{"compound": "GaSb/InAlAs (In fraction 0.3125), (110) orientation, at the in-plane lattice constant of GaSb", "method": "ML-HSE06+SOC", "remark": "this method failed a lab check", "conduction band step from GaSb to In0.3125Al0.6875As [eV]": -0.36}
{"compound": "magnesium mercury zinc selenide Mg2HgZnSe4", "space_group": "No. 121", "method": "ML-GW (G0W0@r2SCAN)", "predicted Eg [eV]": 2.57}